Approximate values from a learned model for known or invented materials:

Task: estimate the ML-r2SCAN result for Cu2Hg2O5 (P2/c, no. 13).
Answer: electronic part of the relative permittivity (εel) 9.0

Task: estimate the ML-r2SCAN result for CaZrGeO5 (P-1, no. 2).
Answer: r2SCAN electronic dielectric constant 3.64

Q: What does ML-HSE06 give for Mg2GeSiP4 (P21/c, no. 14)?
A: The electronic part of the relative permittivity (εel) is 7.57.

Q: What does ML-r2SCAN give for Pr2InGa3O6 (R-3m, no. 166)?
A: The electronic part of the relative permittivity (εel) is 6.28.

Task: estimate the ML-r2SCAN result for RbHf2Ta3O12 (R-3c).
Answer: r2SCAN electronic dielectric constant 3.88

Q: What does ML-r2SCAN give for Ag3GaSiO5 (Cc)?
A: The electronic part of the relative permittivity (εel) is 4.49.

Task: estimate the ML-r2SCAN result for Ga2SiS (I-42d, no. 122).
Answer: electronic part of the relative permittivity (εel) 10.1

Q: What does ML-HSE06 give for Ag3KF6 (P21/c, no. 14)?
A: The electronic part of the relative permittivity (εel) is 3.25.

Q: What does ML-HSE06 give for Ca2MoO5 (C2, no. 5)?
A: The electronic part of the relative permittivity (εel) is 3.29.

Task: estimate the ML-r2SCANh result for NaCa8Si2Te2S4 (Pnma, no. 62).
Answer: electronic part of the relative permittivity (εel) 6.35

Q: What does ML-r2SCAN give for KBe6Cu11O24 (C2/m)?
A: The r2SCAN electronic dielectric constant is 9.8.

Q: What does ML-r2SCAN+U and HSE06 give for gallium niobate (P-3, no. 147)?
A: The electronic part of the relative permittivity (εel) is 2.99.

Q: What does ML-HSE06 give for KGa2(PO4)2F·4H2O (Pba2, no. 32)?
A: The electronic part of the relative permittivity (εel) is 2.42.

Task: estimate the ML-r2SCAN+U and HSE06 result for potassium iron(III) sulfate (C2/m, no. 12).
Answer: electronic part of the relative permittivity (εel) 2.72

Q: What does ML-HSE06 give for ZnMgO2 (I-42d, no. 122)?
A: The electronic part of the relative permittivity (εel) is 3.18.

Q: What does ML-r2SCAN give for Mg2Sn2Sb3P (C2, no. 5)?
A: The r2SCAN electronic dielectric constant is 11.5.